Neural-network predictions for possibly hypothetical materials.

bcc Nb, molybdenum dissolved at low concentration by ML-r2SCAN => heat of solution from its element -0.27 eV
a-Si24.8In6.5Nb2.7O66 by ML-r²SCAN+rVV10 (remark: a learned potential made the glass) => density 3.12 g/cm³
Mn2PoMoO6 in P-1 by ML-r²SCAN+U and HSE06 => static dielectric constant 23.7
β-Al0.75Ga1.25O3/β-Al0.5In0.25Ga1.25O3 heterojunction, strained to β-In0.25Ga1.75O3 (010) by an ML model of a dielectric-dependent hybrid with spin–orbit coupling (remark: this method failed a lab check) => electron barrier from the first layer into the second -0.48 eV
ZnHI in R-3m by ML-r²SCAN+rVV10 => formation energy -0.29 eV/atom
a-Ti28.1Ta3.3Ba2O66.6 by ML-r²SCAN+rVV10 (remark: a learned potential made the glass) => density 4.58 g/cm³
SrRh2(As2O7)2 in P-1 by ML-r2SCAN (remark: without LO-TO splitting) => highest zone-center phonon 922 cm-1
a-Ta15.4Hf12Ti3.4O69.2 by ML-r²SCAN with HSE06's shift (remark: a learned potential made the glass; this method failed a lab check) => estimated Tauc gap 4.52 eV
luzonite (Cu3AsS4), migration of the copper interstitial, path: the easiest by ML-r²SCAN on a learned potential's paths => migration barrier 0.15 eV
Zn3AgIr2 in Cmmm by ML-r2SCAN => shear modulus 74 GPa
Zr4MnO8 in Imm2, (211) surface by ML-r2SCAN => surface energy 1.07 J/m2
SnTiS4 in Cmc21, (201) surface by ML-r²SCAN+rVV10 => ionization potential 5.90 eV